ML estimates for possibly hypothetical materials

[ML-HSE06+SOC] In₀.₀₆₂₅Al₀.₁₈₇₅Ga₀.₇₅As/GaAs interface, coherently strained to (001)-oriented InP (remark: this method failed a lab check): valence band step from GaAs to In₀.₀₆₂₅Al₀.₁₈₇₅Ga₀.₇₅As = -0.12 eV
[ML-DFT-r2SCAN] CoSn2 on InGaP2(001): interfacial energy = 0.61 J/m^2
[ML-DFT-r2SCAN] Ba2MgAu in Amm2: Drude plasma energy ħΩ_p = 2.89 eV
[ML-r2SCANh] monoclinic ScCo₃O₆ in C2/m, no. 12: low-frequency dielectric constant = 11.3
[ML-r2SCAN+rVV10] Cs3In2BiAs2 in Cmce, (001) surface: E_surf = 0.24 J/m^2
[ML-r2SCAN+rVV10 with HSE06 band edges] As(0001)–ML phosphorene interface (remark: this method failed a lab check): Schottky barrier to the conduction band = 0.61 eV
[ML-DFT-r2SCAN] (211)-oriented cubic Ta₃TiN₄ surface in Pm3̄m, no. 221: workfunction = 4.05 eV
[ML-DFT-HSE06] triclinic CsSbH₂Cl₈ in P1̄, no. 2, calcium at the cesium position (remark: further charges may be stable): (+/0) thermodynamic transition level above the valence band edge = 2.45 eV
[ML-DFT-r2SCAN] Pt2V3Ru in P63/mmc, neutral Pt vacancy, Pt-rich: E_f = 3.08 eV
[ML-r2SCAN+rVV10] amorphous La94Mg6 oxide (remark: a learned potential made the glass): elastic modulus = 76 GPa
[ML-DFT-r2SCAN] tetragonal In₂CdGeP₄ in I4̄2m, no. 121: electron band mass = 0.092 m₀
[ML-DFT-r2SCAN] (100)-oriented monoclinic Ce₃Co₄₈B₂₄Mo surface in C2/m, no. 12: workfunction = 4.15 eV